Neither calculated nor measured, every value below is a machine-learned model's estimate of what the named method would find. Some random noise has been added.

In this work, the pair binding energy (neutral charge states, negative if unbound) for Si (Fd-3m) containing the Na_Si substitutional defect and substitutional Zr as nearest neighbours at the ML-predicted HSE06 level is 2.7 eV.
The value we adopt for the ML-predicted HSE06 incremental binding energy (separate cluster and interstitial minus the combined complex, all neutral) of a single B4V defect in Si (Fd-3m) with Li at an interstitial site attached is 2.0 eV.
The ML-predicted HSE06 value of the defect-defect binding energy for the Be_Ge substitutional defect directly beside one C atom in place of a host Ge atom in SiGe, ordered as zinc blende (the real alloy is random) (remark: all defects neutral) is about -0.22 eV.
When an extra Zn atom between lattice sites added to a vacancy whose nearest neighbours include one Bi in Ge (remark: all defects neutral) is treated with ML-predicted HSE06, the interstitial-to-cluster binding energy is 4.0 eV.
